Pt2SePb(111) slab in Fm-3m, cubic by ML-r2SCAN+rVV10 -> E_vac − EF 4.60 eV
Pd2Si3 in P6_3/mmc, hexagonal by ML-r²SCAN -> plasma energy ħω_p 6.33 eV
amorphous Ge59Nb30Hf11 oxide by ML-r2SCAN+rVV10 (remark: a learned potential made the glass) -> gravimetric density 4.34 g/cm^3
Mg4Fe6O12S in I-43m, cubic, calculated at 300 K by ML-r²SCAN -> isotopically pure lattice thermal conductivity 14.5 W/m-K
boron phosphide (BP) in Pa-3, cubic, B self-interstitial by ML-DD-RSH-CAM (remark: further charges may be stable) -> (+/0) CTL above the VBM 0.83 eV
cubic ScNiSb(110) deposited on orthorhombic YFeO3(100), coincidence cell 2 by ML-r2SCAN+rVV10 (remark: this method failed a lab check) -> ideal work of separation (W_sep) 1.95 J m-2
Ag(110)/ZrNCl monolayer contact by ML-r2SCAN+rVV10 -> Wad (unrelaxed) 0.47 J m-2
In2O3/WS2 monolayer interface by ML-r2SCAN with hybrid band edges (remark: a learned potential made the glass; this method failed a lab check) -> electron tunneling barrier -1.35 eV
Dy4MgTe(101) slab in Pnma, orthorhombic by ML-r²SCAN -> E_vac − EF 3.22 eV
PtZn/Ge(111) interface by ML-r²SCAN -> interfacial energy 0.60 J m-2
amorphous As21Sb7S72 by ML-r2SCAN+D3 (remark: a learned potential made the glass) -> formation energy E_f -0.03 eV per atom
Al(OH)2Br·2H2O in C2/c, monoclinic by ML-r2SCAN and r2SCAN+rVV10 -> ε(0) 4.86
NaBa4Ga2B8O18Br3 in P4_2nm, tetragonal by ML-r²SCAN -> average electron effective mass 0.56 m_0
amorphous In78Hf22 oxide by ML-r2SCAN+rVV10 (remark: a learned potential made the glass) -> ΔEf -2.26 eV per atom
Ga0.4375Al0.5625N/In0.1875Al0.3125Ga0.5N interface, pseudomorphic on GaN(0001) by ML-HSE06+SOC (remark: this method failed a lab check) -> Ev(Al0.5625Ga0.4375N) - Ev(In0.1875Al0.3125Ga0.5N) -0.34 eV
Sb5Te4 in I4/m, (110) surface by ML-r2SCAN+rVV10 -> E_vac − EF 4.34 eV